# Values estimated by a neural network for known or invented materials (not first-principles results)

With ML-r²SCAN, we obtain for a Zr3Au/6H-SiC(000-1) Schottky junction a γ_int of 1.0 J m-2.

Calculations on interstitial Se in LiAcSe2 (Pna21) with ML-r2SCAN+rVV10 with HSE06 band edges (remark: further charges may be stable) yield a (+1/0) thermodynamic transition level above the valence band edge of 0.6 eV.

With ML-r²SCAN, we obtain for the (101) surface of Lu2Ge3O3N4 (P-421m) a γ_surf of 1.6 J m-2.

Calculations on a ZnSe/Mg0.5Zn0.5Se heterostructure, pseudomorphic on InP(001) with ML-HSE06 with spin–orbit coupling (remark: this method failed a lab check) yield a conduction band offset ΔE_c (positive if lower in ZnSe) of 0.2 eV.

Calculations on a (110)-oriented surface of TaB (tantalum monoboride) (I41/amd, #141) with ML-r²SCAN yield an E_vac − E_F of 4.5 eV.

With ML-r²SCAN, we obtain for Ag2SrHfS4 (I-4) (temperature: 300) an isotope-pure κ_ph at T = 300 K, averaged over directions (BTE, r2SCAN) of 0.4 W m⁻¹ K⁻¹.

With ML-r2SCAN+rVV10, we obtain for monolayer ZrSe2 on Cu(111) a work per unit area to rigidly separate the interface of 1.0 J m-2.

Calculations on the (101) Sn2Ga2Se surface (I41/amd, #141) with ML-r²SCAN yield an E_vac − E_F of 4.5 eV.